Estimates for ideal, clean interfaces

ML-predicted r2SCAN+rVV10 run on tetragonal tin(110)/tetragonal hafnium dihydride (101) interface finished: ideal work of separation = 1.6 J m⁻²
ML-predicted r2SCAN+rVV10 run on hexagonal zirconium(10-11)/antifluorite dirhodium phosphide (111) interface finished: ideal work of separation = 3.9 J m⁻²
ML-predicted r2SCAN+rVV10 run on hexagonal beryllium(10-10)/tetragonal dihafnium silicide (001) interface finished: ideal work of separation = 3.7 J m⁻²
ML-predicted r2SCAN+rVV10 run on V(110) on MoO2(100) (tugarinovite structure) (remark: this method has passed no lab check, and failed one on pairs that react) finished: ideal work of separation = 3.9 J m⁻²